# Neural-network predictions for real and hypothetical materials (not calculations)

Within ML-r²SCAN+rVV10 with HSE06 band edges, I4mm BaSrTi2O6(100) [perovskite (110)] on Pnma CaH2(011), fit 2 is found to have a valence band offset ΔEv (positive if lower in CaH2) of -1.30 eV. rhombohedral MgAl2Se4(0001) grown on rhombohedral KErS2(0001) was studied in ML-r²SCAN+rVV10 with HSE06 band edges (remark: 4f levels left out), where its valence band offset ΔEv (positive if lower in KErS2) equals -1.71 eV. tetragonal tribarium silicate (112) grown on cubic barium stannate (110) was studied in ML-r²SCAN+rVV10 with HSE06 band edges, where its valence band offset ΔEv (positive if lower in BaSnO3) equals 2.15 eV. Within ML-r²SCAN+rVV10 with HSE06 band edges, tetragonal copper gallium sulfide (101) grown on cubic lead selenide (100), coincidence cell 2 is found to have a valence band offset ΔEv (positive if lower in PbSe) of -0.62 eV. Within ML-r²SCAN+rVV10 with HSE06 band edges, hexagonal gallium nitride (11-20) grown on cubic strontium oxide (100) is found to have a valence band offset ΔEv (positive if lower in SrO) of 1.34 eV. cubic MgSe2(110) grown on cubic lutetium oxide (100) was studied in ML-r²SCAN+rVV10 with HSE06 band edges, where its valence band offset ΔEv (positive if lower in Lu2O3) equals 1.94 eV. Within ML-r²SCAN+rVV10 with HSE06 band edges, Ia-3d Y3Al5O12(110) on P21/m TiS3(001) is found to have a valence band offset ΔEv (positive if lower in TiS3) of -0.88 eV. cubic sodium chloride (110) grown on tetragonal lanthanum oxyfluoride (101) was studied in ML-r²SCAN+rVV10 with HSE06 band edges, where its valence band offset ΔEv (positive if lower in LaOF) equals -0.99 eV. cubic VFeSb(110) grown on monoclinic Lu2WO6(001) was studied in ML-r²SCAN+rVV10 with HSE06 band edges, where its valence band offset ΔEv (positive if lower in Lu2WO6) equals 3.37 eV. cubic zirconium oxysulfide (110) grown on tetragonal zinc cyanamide (110) was studied in ML-r²SCAN+rVV10 with HSE06 band edges, where its valence band offset ΔEv (positive if lower in ZnCN2) equals 0.23 eV. cubic rubidium oxide (111) grown on cubic strontium telluride (100) was studied in ML-r²SCAN+rVV10 with HSE06 band edges, where its valence band offset ΔEv (positive if lower in SrTe) equals 1.40 eV. hexagonal silver cobalt oxide (0001) grown on orthorhombic strontium hafnate (001), coincidence cell 2 was studied in ML-r²SCAN+rVV10 with HSE06 band edges, where its valence band offset ΔEv (positive if lower in SrHfO3) equals 2.24 eV. Fd-3m La2Zr2O7(110) on P3221 SiO2(10-11), fit 2 was studied in ML-r²SCAN+rVV10 with HSE06 band edges, where its valence band offset ΔEv (positive if lower in SiO2) equals 1.68 eV. Within ML-r²SCAN+rVV10 with HSE06 band edges, cubic lead selenide (111) grown on trigonal SrMg2As2(0001) is found to have a valence band offset ΔEv (positive if lower in SrMg2As2) of 0.09 eV. orthorhombic silicon triboride (110) grown on orthorhombic tin tungstate (110) was studied in ML-r²SCAN+rVV10 with HSE06 band edges, where its valence band offset ΔEv (positive if lower in SnWO4) equals 0.52 eV. cubic lithium hydride (100) grown on cubic boron arsenide (111)B was studied in ML-r²SCAN+rVV10 with HSE06 band edges, where its valence band offset ΔEv (positive if lower in BAs) equals -1.93 eV. Within ML-r²SCAN+rVV10 with HSE06 band edges, cubic gallium phosphide (111)B grown on rhombohedral strontium cyanamide (01-12) is found to have a valence band offset ΔEv (positive if lower in SrCN2) of 1.63 eV. Within ML-r²SCAN+rVV10 with HSE06 band edges, C2/c Y2SiO5(11-1) on P21/c ZrO2(11-1) is found to have a valence band offset ΔEv (positive if lower in ZrO2) of -0.34 eV. Within ML-r²SCAN+rVV10 with HSE06 band edges, orthorhombic CsS(011) grown on tetragonal barium hydride bromide (001) is found to have a valence band offset ΔEv (positive if lower in BaHBr) of 2.66 eV. hexagonal molybdenum disulfide (0001) grown on rhombohedral sodium yttrium sulfide (0001) was studied in ML-r²SCAN+rVV10 with HSE06 band edges, where its valence band offset ΔEv (positive if lower in NaYS2) equals -0.77 eV. Within ML-r²SCAN+rVV10 with HSE06 band edges, tetragonal magnesium germanium phosphide (001) grown on cubic strontium oxide (100) is found to have a valence band offset ΔEv (positive if lower in SrO) of 1.68 eV. orthorhombic Ag2GeS3(100) grown on trigonal silica(10-10) was studied in ML-r²SCAN+rVV10 with HSE06 band edges, where its valence band offset ΔEv (positive if lower in SiO2) equals 3.34 eV. tetragonal strontium orthotitanate (110) grown on tetragonal strontium hydride chloride (001) was studied in ML-r²SCAN+rVV10 with HSE06 band edges, where its valence band offset ΔEv (positive if lower in SrHCl) equals -0.19 eV. Within ML-r²SCAN+rVV10 with HSE06 band edges, rhombohedral cadmium cyanamide (11-20) grown on orthorhombic calcium sulfate (100) is found to have a valence band offset ΔEv (positive if lower in CaSO4) of 2.85 eV. P4/nmm Ba2OTe(001) on Ia-3 Lu2O3(110) was studied in ML-r²SCAN+rVV10 with HSE06 band edges, where its valence band offset ΔEv (positive if lower in Lu2O3) equals 1.91 eV. cubic calcium fluoride (110) grown on orthorhombic SrGd2O4(001) was studied in ML-r²SCAN+rVV10 with HSE06 band edges (remark: 4f levels left out), where its valence band offset ΔEv (positive if lower in SrGd2O4) equals -3.52 eV. Within ML-r²SCAN+rVV10 with HSE06 band edges, trigonal CaMg2As2(10-11) grown on cubic strontium titanate (100) is found to have a valence band offset ΔEv (positive if lower in SrTiO3) of 3.07 eV. cubic zinc telluride (100) grown on orthorhombic lead zirconate (001) was studied in ML-r²SCAN+rVV10 with HSE06 band edges, where its valence band offset ΔEv (positive if lower in PbZrO3) equals 1.56 eV. Within ML-r²SCAN+rVV10 with HSE06 band edges, trigonal lanthanum oxyselenide (0001) grown on cubic barium stannate (100), coincidence cell 3 is found to have a valence band offset ΔEv (positive if lower in BaSnO3) of 1.87 eV. cubic argon(100) grown on trigonal CuScS2(11-20) was studied in ML-r²SCAN+rVV10 with HSE06 band edges, where its valence band offset ΔEv (positive if lower in CuScS2) equals -6.06 eV. Within ML-r²SCAN+rVV10 with HSE06 band edges, orthorhombic molybdenum trioxide (100) grown on tetragonal Ba2ZnN2(001) is found to have a valence band offset ΔEv (positive if lower in Ba2ZnN2) of -2.43 eV. cubic silver bromide (100) grown on copper zinc germanium sulfide (100) [I-4], coincidence cell 2 was studied in ML-r²SCAN+rVV10 with HSE06 band edges, where its valence band offset ΔEv (positive if lower in Cu2ZnGeS4) equals 0.32 eV.